Estimates for ideal, clean interfaces

| Crystal | Theory | Remark | Work of separation [J/m²] |
|---|---|---|---|
| cubic Ta(100) deposited on cubic LiAlSi(110) | ML-r2SCAN+rVV10 | this method failed a lab check: work of separation | 3.2 |
| trigonal AgScSe2(10-12) deposited on orthorhombic SrCaSi(001) | ML-r2SCAN+rVV10 | - | 1.2 |